Values estimated by a neural network for possibly hypothetical materials (not first-principles results)

Calculations on the silver (100)/monolayer bismuth telluride contact with ML-r2SCAN+rVV10 yield a rigid work of separation of 0.82 J/m².
With ML-HSE06, on the structure from r2SCAN+U, we obtain for Cu3TiO4 [P2/m] a clamped-ion dielectric permittivity ε(∞) of 5.98.
With ML-r2SCAN+U and HSE06, we obtain for Li3Ti5Ag2P5O20 [P1] a static k value of 11.0.
With ML-r2SCAN with HSE06 band edges, we obtain for a Mo substitutional on W in Li4WO5 [P-1] (growth conditions most conducive to defect formation) (remark: further charges may be stable) a formation energy (E_F = E_g/2) of -0.12 eV.
Calculations on a Si substitutional on Ga in InGa3O6 [P-1] with ML-r2SCAN with HSE06 band edges (remark: further charges may be stable) yield an E(+/0) - E_VBM of 3.71 eV.
Calculations on a Ni substitutional on O in TlSO3Cl [R-3m] with ML-r2SCAN with HSE06 band edges (remark: further charges may be stable) yield an E(+/0) - E_VBM of 1.80 eV.
Calculations on a-Al17.3Si16.2Mg4.1O62.4 with an ML model of a learned potential yield a mass density ρ_m of 2.55 g/cm3.
With ML-r2SCAN meta-GGA, we obtain for Zr4Ti4In2O19 [P-3] (remark: without LO-TO splitting) a highest optical phonon frequency at Γ of 781 cm⁻¹.